{"formula": "Sr₂Ga₃SbPt₂Rh₂", "sg": "P-4m2, #115", "xc": "ML-r2SCAN meta-GGA", "estimated energy gap [eV]": 0.00}
{"formula": "Hg₈Cd₃IrTe₈S₄", "sg": "P-3m1, #164", "xc": "ML-r2SCAN+rVV10", "estimated energy gap [eV]": 0.00}
{"formula": "C₁₅H₁₇N₃O₃S", "sg": "P-1, #2", "xc": "ML-r2SCAN meta-GGA", "estimated energy gap [eV]": 2.72}
{"formula": "Ni-Fe-Ir compound Ni₅Fe₄Ir", "sg": "P4/mmm, #123", "xc": "ML-r2SCAN meta-GGA", "estimated energy gap [eV]": 0.00}
{"formula": "Y-Sc-Ag compound YSc₃Ag₄", "sg": "P4/mmm, #123", "xc": "ML-r2SCAN meta-GGA", "estimated energy gap [eV]": 0.00}
{"formula": "KMgPO4·6H2O", "sg": "Pmn21", "xc": "ML-r2SCAN+rVV10", "estimated energy gap [eV]": 5.48}
{"formula": "BiSbTe₃", "sg": "R-3m, #166", "xc": "ML-vdW-DF3-opt2", "estimated energy gap [eV]": 0.12}
{"formula": "C₁₂H₂₀AuF₆N₄Re", "sg": "P-1, #2", "xc": "ML-r2SCAN+rVV10", "estimated energy gap [eV]": 2.27}
{"formula": "In₁₄Al₁₃Sb₂P₂₇", "sg": "R3, #146", "xc": "ML-r2SCANh", "estimated energy gap [eV]": 1.64}
{"formula": "LiHgIn3Sb4", "sg": "P-43m", "xc": "ML-r2SCAN+rVV10", "estimated energy gap [eV]": 0.00}
{"formula": "cesium sodium aluminum silicide (Cs₂NaAl₃Si₁₅)", "sg": "P1, #1", "xc": "ML-r2SCAN+rVV10", "estimated energy gap [eV]": 0.57}
{"formula": "Mg-Ni-In compound MgNiIn", "sg": "Pnma, #62", "xc": "ML-r2SCAN meta-GGA", "estimated energy gap [eV]": 0.00}
{"formula": "cesium strontium hydride (Cs₁₃Sr₃H₁₉)", "sg": "P-1, #2", "xc": "ML-r2SCAN+rVV10", "estimated energy gap [eV]": 2.65}
{"formula": "zirconium tantalum arsenide (ZrTa₄As)", "sg": "P4/nmm, #129", "xc": "ML-r2SCAN meta-GGA", "estimated energy gap [eV]": 0.00}
{"formula": "Ta₂Ti₃Nb₂Cr₂P₃", "sg": "I4/mmm, #139", "xc": "ML-r2SCAN meta-GGA", "estimated energy gap [eV]": 0.00}
{"formula": "scandium silver selenide (Sc₂AgSe)", "sg": "Cmcm, #63", "xc": "ML-r2SCAN meta-GGA", "estimated energy gap [eV]": 0.00}
{"formula": "CsCaScBr6", "sg": "P312", "xc": "ML-r2SCAN+rVV10", "estimated energy gap [eV]": 3.77}
{"formula": "CaGa5B3", "sg": "C2/m", "xc": "ML-r2SCAN meta-GGA", "estimated energy gap [eV]": 0.00}
{"formula": "yttrium thallium oxide (YTl₃O₃)", "sg": "P1, #1", "xc": "ML-r2SCAN meta-GGA", "estimated energy gap [eV]": 1.35}
{"formula": "GdNb(CrO4)2(SO4)", "sg": "Cc", "xc": "ML-r2SCAN meta-GGA", "estimated energy gap [eV]": 1.19}
{"formula": "Na8Sr3MgGe4S16", "sg": "I-42m", "xc": "ML-r2SCAN meta-GGA", "estimated energy gap [eV]": 3.16}
{"formula": "Cr₃Sb₅O₁₆", "sg": "Cc, #9", "xc": "ML-r2SCAN+U", "estimated energy gap [eV]": 0.50}
{"formula": "Er₃AsSe", "sg": "P4/nmm, #129", "xc": "ML-r2SCAN meta-GGA", "remark": "4f levels left out", "estimated energy gap [eV]": 0.00}
{"formula": "Fr₂Sr₂(CO₃)₃", "sg": "I2₁3, #199", "xc": "ML-r2SCAN meta-GGA", "estimated energy gap [eV]": 5.05}
{"formula": "titanium rhodium telluride (TiRh₂Te)", "sg": "P4₂/mmc, #131", "xc": "ML-r2SCAN meta-GGA", "estimated energy gap [eV]": 0.00}
{"formula": "TiAgIrO5", "sg": "Pm", "xc": "ML-r2SCAN meta-GGA", "estimated energy gap [eV]": 0.00}
{"formula": "Cr2TaNbS4", "sg": "P-6m2", "xc": "ML-r2SCAN meta-GGA", "estimated energy gap [eV]": 0.00}
{"formula": "Sr-Ca-Mg-Ga compound Sr₄Ca₅Mg₉Ga₃", "sg": "C2/m, #12", "xc": "ML-r2SCAN meta-GGA", "estimated energy gap [eV]": 0.00}
{"formula": "LaCu3Ga4O12", "sg": "Im-3", "xc": "ML-r2SCAN meta-GGA", "estimated energy gap [eV]": 1.30}
{"formula": "MnFe7Al8", "sg": "Pm-3m", "xc": "ML-r2SCAN meta-GGA", "estimated energy gap [eV]": 0.00}
{"formula": "Mg3ZrCo6Ni3Ir7", "sg": "P-42m", "xc": "ML-r2SCAN meta-GGA", "estimated energy gap [eV]": 0.00}
{"formula": "La₄Sb₃N₂", "sg": "C2/m, #12", "xc": "ML-r2SCAN+rVV10", "estimated energy gap [eV]": 0.00}